Machine-learning estimates for real and hypothetical materials (not simulated directly):

We ran ML-r²SCAN on the Pt₂Te₃/O-terminated diamond(001) interface and found that its γ_int is -0.80 J/m^2.

When the V₃Si/c-BN(110) interface is calculated with ML-r²SCAN, the γ_int is 3.41 J/m^2.